None of the values below was calculated or measured; each is a machine-learned estimate of what the named method would yield. Some random noise has been added.

In surrogate r2SCAN, the best-site segregation energy associated with the H interstitial at the interface of SiGe (100) with an overlayer of Ti (hcp) (remark: an idealized interface) is about -1.5 eV.
Density functional theory with surrogate r2SCAN puts the interfacial segregation energy for an interstitial Mn atom at the junction of Mo<sub>3</sub>Ge (A15) and Si (110) (remark: an idealized interface) at -2.5 eV.
System: the Ni (111)/Ta-ended TaN (0001) (ε-TaN structure) junction incorporating 4.3 atoms of H per square nanometre (remark: not checked against measurements); functional: surrogate r2SCAN; relaxed separation work: 4.6 J/m^2.
Result for an overlayer of Pt (111) on CeO<sub>2</sub> (111) (fluorite type) with 2.2e14 atoms/cm² of F at the buried interface (remark: not checked against measurements), surrogate r2SCAN level, impurity-modified work of separation: 0.9 J/m^2.
The short answer is that the surrogate r2SCAN work of separation for the Sn (100)-on-VC (001) (rock salt type) interface carrying 3.9 atoms/nm² of Cl (remark: not checked against measurements) is about 0.07 J/m^2.
The surrogate HSE06 prediction for the E_bind (neutral defects, positive means attraction) of the complex formed by substitutional silicon on the phosphorus site and the oxygen interstitial (Si(P)–Oᵢ) in zinc-blende indium phosphide (F4̄3m, No. 216) is about 1.4 eV.
Our surrogate r2SCAN estimate of the relaxed work of separation (cost per unit area of detaching the film, with the impurity on the more favourable face) for an overlayer of TiN (001) on TaN-ended Ta<sub>2</sub>N (11-21) (ε-Fe2N type) with 5.9 atoms/nm² of Ti at the buried interface (remark: not checked against measurements) is about 1.69 J/m^2.
For a system consisting of Ni<sub>3</sub>Si on Ge (110) with the B interstitial at the interface (remark: an idealized interface), the surrogate r2SCAN interfacial segregation energy (energy at the preferred interface site, taking the semiconductor interior as zero) is -3.19 eV.
In this work, the work of separation (relaxed, with the impurity staying on whichever surface gives the lower energy) for CoSi (110) (FeSi type) coated with Mo (110), with N at a dose of 6.2e14 cm^-2 at the boundary (remark: this method has passed no lab check, and failed one on pairs that react) at the surrogate r2SCAN+rVV10 level is about 2.65 J/m^2.
Within surrogate r2SCAN, the relaxed film-substrate work of separation for VB (111) (CrB type) coated with Pd (111), with 3.8 C atoms per square nanometre at the boundary (remark: not checked against measurements) comes to 3.48 J/m^2.
Result for Sn on Si's site next to interstitial Ti in diamond cubic Si (Fd-3m), surrogate HSE06 level, E_bind (neutral defects, energy cost of separating the pair): 0.2 eV.
